Surrogate-model predictions

Formula & Theory & Work of separation [J/m²] \\
\hline
MgF$_{2}$(100) [P4$_{2}$/mnm] on top of SmSI(0001) [R$\bar{3}$m] & ML-estimated r2SCAN+rVV10 & 0.18 \\
Fm-3m Pd(100) on Pm-3m MgAu(100) & ML-estimated r2SCAN+rVV10 & 3.61 \\